Q: What does ML-HSE06 + SOC give for InP/MgS on MgSe(110)?
A: The predicted band gap Eg of MgS is 3.73 eV.

Task: estimate the ML-HSE06 + SOC result for In0.1875Al0.8125As/Si0.34375Ge0.65625 on Si(001).
Answer: predicted band gap Eg of Si0.34375Ge0.65625 0.73 eV

Task: estimate the ML-HSE06 + SOC result for a ZnS0.3125Te0.6875/Al0.625Ga0.375As0.5P0.5 heterostructure, coherently strained to (110)-oriented InP.
Answer: predicted band gap Eg of Al0.625Ga0.375As0.5P0.5 1.41 eV

Q: What does ML-HSE06 + SOC give for an In0.0625Al0.9375Sb/Al0.125Ga0.875Sb heterostructure, coherently strained to (001)-oriented InP?
A: The predicted band gap Eg of Al0.125Ga0.875Sb is 0.76 eV.

Task: estimate the ML-HSE06 + SOC result for a GaAs0.1875P0.3125Sb0.5/Al0.125Ga0.875As heterostructure, coherently strained to (001)-oriented Al0.3125Ga0.6875P.
Answer: predicted band gap Eg of Al0.125Ga0.875As 1.50 eV

Task: estimate the ML-HSE06 + SOC result for a GaAs/Al0.0625Ga0.9375As0.1875Sb0.8125 heterostructure, coherently strained to (001)-oriented In0.3125Ga0.6875As.
Answer: predicted band gap Eg of Al0.0625Ga0.9375As0.1875Sb0.8125 0.71 eV

Task: estimate the ML-HSE06 + SOC result for an In0.5625Ga0.4375As/GaAs0.5Sb0.5 heterostructure, coherently strained to (001)-oriented InP.
Answer: predicted band gap Eg of GaAs0.5Sb0.5 0.73 eV

Q: What does ML-HSE06 + SOC give for an In0.625Ga0.375Sb/InAs heterostructure, coherently strained to (110)-oriented AlSb?
A: The predicted band gap Eg of InAs is 0.186 eV.

Task: estimate the ML-HSE06 + SOC result for a Mg0.0625Zn0.9375O/Mg0.375Cd0.0625Zn0.5625O heterostructure, coherently strained to (0001)-oriented Mg0.375Zn0.625O.
Answer: predicted band gap Eg of Mg0.375Cd0.0625Zn0.5625O 3.12 eV

Q: What does ML-HSE06 + SOC give for GaAs/ZnS0.4375Te0.5625 on Al0.125Ga0.875P(001)?
A: The predicted band gap Eg of ZnS0.4375Te0.5625 is 1.63 eV.

Task: estimate the ML-HSE06 + SOC result for a ZnS0.1875Te0.8125/In0.8125Al0.1875As0.4375P0.5625 heterostructure, coherently strained to (001)-oriented GaP0.375Sb0.625.
Answer: predicted band gap Eg of In0.8125Al0.1875As0.4375P0.5625 1.32 eV

Task: estimate the ML-HSE06 + SOC result for a Si0.84375Ge0.15625/Si0.3125Ge0.6875 heterostructure, coherently strained to (110)-oriented GaAs.
Answer: predicted band gap Eg of Si0.3125Ge0.6875 0.90 eV

Q: What does ML-HSE06 + SOC give for Si0.15625Ge0.84375/Si0.5Ge0.5 on Si0.8125Ge0.1875(001)?
A: The predicted band gap Eg of Si0.5Ge0.5 is 0.87 eV.

Task: estimate the ML-HSE06 + SOC result for an In0.1875Ga0.8125As0.1875P0.8125/In0.0625Al0.9375P heterostructure, coherently strained to (001)-oriented Si0.625Ge0.375.
Answer: predicted band gap Eg of In0.0625Al0.9375P 2.03 eV

Task: estimate the ML-HSE06 + SOC result for a GaP/In0.0625Al0.9375As heterostructure, coherently strained to (001)-oriented GaAs.
Answer: predicted band gap Eg of In0.0625Al0.9375As 1.94 eV

Task: estimate the ML-HSE06 + SOC result for an In0.25Al0.75N/In0.125Al0.375Ga0.5N heterostructure, coherently strained to (10−10)-oriented GaN.
Answer: predicted band gap Eg of In0.125Al0.375Ga0.5N 3.39 eV

Q: What does ML-HSE06 + SOC give for an InAs0.4375P0.5625/In0.3125Ga0.6875As heterostructure, coherently strained to (001)-oriented InP?
A: The predicted band gap Eg of In0.3125Ga0.6875As is 0.586 eV.

Task: estimate the ML-HSE06 + SOC result for an In0.9375Al0.0625As0.75P0.25/In0.25Ga0.75As0.1875Sb0.8125 heterostructure, coherently strained to (110)-oriented GaP.
Answer: predicted band gap Eg of In0.25Ga0.75As0.1875Sb0.8125 0.233 eV

Task: estimate the ML-HSE06 + SOC result for an In0.75Ga0.25P/Ge heterostructure, coherently strained to (001)-oriented Si.
Answer: predicted band gap Eg of Ge 0.527 eV

Task: estimate the ML-HSE06 + SOC result for an AlAs0.8125P0.1875/In0.75Al0.125Ga0.125As0.0625P0.9375 heterostructure, coherently strained to (001)-oriented InAs.
Answer: predicted band gap Eg of In0.75Al0.125Ga0.125As0.0625P0.9375 0.99 eV

Q: What does ML-HSE06 + SOC give for AlAs0.9375Sb0.0625/In0.375Al0.625As on GaAs0.8125Sb0.1875(001)?
A: The predicted band gap Eg of In0.375Al0.625As is 1.78 eV.

Q: What does ML-HSE06 + SOC give for In0.9375Al0.0625P/In0.75Ga0.25P on AlAs0.5Sb0.5(001)?
A: The predicted band gap Eg of In0.75Ga0.25P is 1.28 eV.

Task: estimate the ML-HSE06 + SOC result for In0.1875Al0.0625Ga0.75As/Al0.25Ga0.75As0.375P0.625 on GaAs(110).
Answer: predicted band gap Eg of Al0.25Ga0.75As0.375P0.625 1.87 eV

Task: estimate the ML-HSE06 + SOC result for MgS0.8125Se0.1875/ZnS0.1875Se0.8125 on GaAs(001).
Answer: predicted band gap Eg of ZnS0.1875Se0.8125 2.42 eV